Surrogate-model predictions

Task: estimate the estimated HSE result for Ca on La's site next to Fe on La's site in rhombohedral LaAlO3 in R-3c (remark: shallow levels aren't counted).
Answer: trap level Et − Ev (-/2-) 2.77 eV

Task: estimate the surrogate HSE result for a substitutional selenium dopant adjacent to vanadium in an interstitial position in silicon-I.
Answer: association energy (positive = bound) for EF at the CBM 1.23 eV